All results below come from a machine-learned surrogate that estimates what the named method would give; none is a calculation or measurement. Some random noise has been added.

For the Cl_P substitutional defect and the Al_i defect on neighbouring sites in zinc-blende InP, the estimated HSE06 defect-pair binding energy (all species neutral, positive for attraction) is 0.3 eV.
Here the relaxed separation energy per unit area for a film of Ir(111) on B-ended TiB2(0001) (aluminium diboride structure) with Mn at an areal density of 5.4 nm^-2 at the interface (remark: this method has passed no lab check, and failed one on pairs that react) is given by estimated r2SCAN+rVV10 as 4.1 J/m2.
Using estimated HSE06, we find that the pair binding energy for a defect pair in silicon with substitutional P next to an interstitial Mn atom (remark: all defects neutral) is 0.44 eV.
Estimated binding energy (separated minus paired, all defects neutral) for the S-on-O substitution adjacent to Li at an interstitial site in Y2O3 (Ia-3) (estimated HSE06): about 0.2 eV.
The defect-defect binding energy for a complex of an adsorbed Li atom and an added B atom on top of the layer at nearest-neighbour separation in monolayer MoSe2 (remark: all defects neutral), according to estimated HSE06, is 1.4 eV.
